# Machine-learning estimates

Formula	Symmetry	Case	Functional	Surface energy γ [J m⁻²]
MgGaGeAs₃ (101) surface	Cc, No. 9	-	ML-r²SCAN+rVV10	0.81
Ni3Pt4	R3	(10-11) surface	ML-r2SCAN	2.00